Estimates for ideal, clean interfaces

Task: estimate the ML-predicted r²SCAN+rVV10 result for cubic GaP (111)B/cubic AlAs (111)B.
Answer: work of separation 1.74 J m⁻²

Q: What does ML-predicted r²SCAN+rVV10 give for cubic InTe (111)/orthorhombic MgB$_{4}$ (100) (remark: this method failed a lab check: work of separation)?
A: The work of separation is 0.79 J m⁻².

Q: What does ML-predicted r²SCAN+rVV10 give for hexagonal NdGa$_{2}$ (10$\bar{1}$2)/cubic LaSe (100)?
A: The work of separation is 1.48 J m⁻².

Task: estimate the ML-predicted r²SCAN+rVV10 result for cubic NdMg$_{2}$ (111)/cubic Na$_{2}$S (111) (remark: this method failed a lab check: work of separation).
Answer: work of separation 0.56 J m⁻²

Q: What does ML-predicted r²SCAN+rVV10 give for orthorhombic NiSb$_{2}$ (101)/orthorhombic PtGe$_{2}$ (101)?
A: The work of separation is 1.96 J m⁻².

Task: estimate the ML-predicted r²SCAN+rVV10 result for W (110) [Im$\bar{3}$m]/orthorhombic RuAl$_{2}$ (111) (remark: this method failed a lab check: work of separation).
Answer: work of separation 3.64 J m⁻²

Q: What does ML-predicted r²SCAN+rVV10 give for trigonal Ti$_{6}$O (10$\bar{1}$0)/cubic LaH$_{2}$ (111)?
A: The work of separation is 2.21 J m⁻².

Q: What does ML-predicted r²SCAN+rVV10 give for trigonal TiTe$_{2}$ (0001)/rhombohedral NiTiO$_{3}$ (0001) (remark: this method failed a lab check: work of separation)?
A: The work of separation is 0.69 J m⁻².

Task: estimate the ML-predicted r²SCAN+rVV10 result for Sn(100) on Ta-ended Ta2N(10−11) (ε-Fe2N structure) (remark: this method has passed no lab check, and failed one on pairs that react).
Answer: work of separation 3.18 J m⁻²

Task: estimate the ML-predicted r²SCAN+rVV10 result for tetragonal CdZnTe$_{2}$ (100) [zincblende (110)]/tetragonal ZnSnSb$_{2}$ (110).
Answer: work of separation 1 J m⁻²

Task: estimate the ML-predicted r²SCAN+rVV10 result for monoclinic BiScO$_{3}$ (010)/cubic AgBr (110).
Answer: work of separation 0.77 J m⁻²

Task: estimate the ML-predicted r²SCAN+rVV10 result for cubic Ni (110)/tetragonal BaTiO$_{3}$ (110) (remark: this method failed a lab check: work of separation).
Answer: work of separation 1.41 J m⁻²

Q: What does ML-predicted r²SCAN+rVV10 give for cubic Nb (110)/rhombohedral SrZrN$_{2}$ (10$\bar{1}$4) (remark: this method failed a lab check: work of separation)?
A: The work of separation is 1.8 J m⁻².

Task: estimate the ML-predicted r²SCAN+rVV10 result for hexagonal Ru (10$\bar{1}$0)/rhombohedral SrSn$_{2}$As$_{2}$ (0001).
Answer: work of separation 2.41 J m⁻²

Task: estimate the ML-predicted r²SCAN+rVV10 result for Fm-3m Ir(111) on Fddd Ag2SO4(111) (remark: this method failed a lab check: work of separation).
Answer: work of separation 1.38 J m⁻²

Q: What does ML-predicted r²SCAN+rVV10 give for cubic MgAg (100)/cubic HoTl (110)?
A: The work of separation is 1.86 J m⁻².

Q: What does ML-predicted r²SCAN+rVV10 give for rhombohedral KErS$_{2}$ (10$\bar{1}$1)/trigonal SrMg$_{2}$As$_{2}$ (0001)?
A: The work of separation is 0.52 J m⁻².

Q: What does ML-predicted r²SCAN+rVV10 give for Fm-3m TmN(100) on Fm-3m PbS(100)?
A: The work of separation is 0.67 J m⁻².

Task: estimate the ML-predicted r²SCAN+rVV10 result for Pm-3m NiAl(110) on Cmc21 Si2N2O(110) (remark: this method failed a lab check: work of separation).
Answer: work of separation 1.72 J m⁻²

Q: What does ML-predicted r²SCAN+rVV10 give for cubic BaNbO$_{3}$ (100)/orthorhombic Pb$_{2}$OClF (010) (remark: this method failed a lab check: work of separation)?
A: The work of separation is 0.72 J m⁻².

Q: What does ML-predicted r²SCAN+rVV10 give for orthorhombic NiGe (101)/tetragonal CaO$_{2}$ (001) (remark: this method failed a lab check: work of separation)?
A: The work of separation is 2.67 J m⁻².

Q: What does ML-predicted r²SCAN+rVV10 give for orthorhombic NaMgF$_{3}$ (101)/cubic SrN$_{2}$O$_{6}$ (100)?
A: The work of separation is 0.68 J m⁻².

Task: estimate the ML-predicted r²SCAN+rVV10 result for a cubic AlP(110)/tetragonal Cu2ZnGeS4(110) junction.
Answer: work of separation 1.01 J m⁻²

Task: estimate the ML-predicted r²SCAN+rVV10 result for hexagonal NiSb (0001)/monoclinic CuAl (001).
Answer: work of separation 3.06 J m⁻²